Surrogate-model predictions

formula; method; remark; work of separation [J/m2]
antiperovskite Ti3InN(100)/pyrite-type PdAs2(100) interface; surrogate r2SCAN+rVV10; -; 3.05
R-3m LaCuO2(01-12) on Fdd2 Sr3P4(110); surrogate r2SCAN+rVV10; -; 1.01
orthorhombic Cu2SnTe3(121)/orthorhombic BaAg2(011) interface; surrogate r2SCAN+rVV10; -; 1.32
Fddd RuAl2(001) on P4/nmm LaCuOSe(101); surrogate r2SCAN+rVV10; -; 1.55
hexagonal Sm(0001)/cubic Ca(111) interface; surrogate r2SCAN+rVV10; -; 1.31
B2 VTc(111)/orthorhombic BiVO4(010) interface; surrogate r2SCAN+rVV10; this method failed a lab check: work of separation; 2.26
cubic Ba3SnO(110)/D03 LaMg3(100) interface; surrogate r2SCAN+rVV10; -; 0.93
Pnma Ni2Si(100) on P63/m PrBr3(10-11); surrogate r2SCAN+rVV10; this method failed a lab check: work of separation; 0.74
marcasite-type CuSe2(010)/orthorhombic BeSiN2(010) interface; surrogate r2SCAN+rVV10; this method failed a lab check: work of separation; 0.83
WC-type MoP(0001)/orthorhombic BaCO3(001) interface; surrogate r2SCAN+rVV10; this method failed a lab check: work of separation; 0.39
cubic ZrRu(100)/D022 NbGa3(112) interface; surrogate r2SCAN+rVV10; -; 4.06
fcc Pb(110)/orthorhombic W2C(010) interface; surrogate r2SCAN+rVV10; -; 2.19
hexagonal YCu5(0001)/hexagonal CdSe(0001)B interface; surrogate r2SCAN+rVV10; this method failed a lab check: work of separation; 2
P-3m1 SnS2(0001) on Immm LiC(101); surrogate r2SCAN+rVV10; -; 0.37
Cmcm YGe(010) on Pmmn Cu3Al(100); surrogate r2SCAN+rVV10; -; 2.41
Pm-3m VTc(100) on Pna21 ZnCl2(100); surrogate r2SCAN+rVV10; this method failed a lab check: work of separation; 1.89
C15 HfMo2(111)/fcc Pd(100) interface; surrogate r2SCAN+rVV10; -; 5.5
interface between CuPd(110) and PbWO4(001); surrogate r2SCAN+rVV10; this method failed a lab check: a work of adhesion's change between two substrates; 0.9
cubic YH2(111)/B2 TiRe(111) interface; surrogate r2SCAN+rVV10; -; 2.66
cubic V3Sb(100)/hexagonal Ti2InN(0001) interface; surrogate r2SCAN+rVV10; -; 3.89
trigonal GeO2(10-10)/rhombohedral KBrO3(11-20) interface; surrogate r2SCAN+rVV10; -; 1.11
cubic ScPd3(111)/1:2 ordered perovskite Ba3MgNb2O9(0001) interface; surrogate r2SCAN+rVV10; this method failed a lab check: work of separation; 1.86
cubic Pd3Sn(111)/tetragonal PrOI(001) interface; surrogate r2SCAN+rVV10; this method failed a lab check: work of separation; 0.41
B27-TiB(001)/antifluorite Ir2P(100) interface; surrogate r2SCAN+rVV10; -; 6.02
anti-ThCr2Si2-type Gd2BiO2(101)/orthorhombic FeAl6(001) interface; surrogate r2SCAN+rVV10; -; 1.47
cubic SiC2N4(110)/monoclinic LaTaO4(001) interface; surrogate r2SCAN+rVV10; -; 0.77
D03 Fe3Al(110)/monoclinic Ta2Te3(20-1) interface; surrogate r2SCAN+rVV10; -; 1.02
corundum-type Mg4Nb2O9(0001)/trigonal BaMg2P2(0001) interface; surrogate r2SCAN+rVV10; -; 1.19
tetragonal Hf2Ge(112)/tetragonal TiAl3(101) interface; surrogate r2SCAN+rVV10; -; 3.39
F-43m ErAuSn(110) on Fm-3m CeO2(110); surrogate r2SCAN+rVV10; -; 1.95
Pm-3m Ni3Si(100) on Im-3m W(110); surrogate r2SCAN+rVV10; -; 5.6
monoclinic TaSb2(10-1)/cubic TbHg(100) interface; surrogate r2SCAN+rVV10; -; 2.51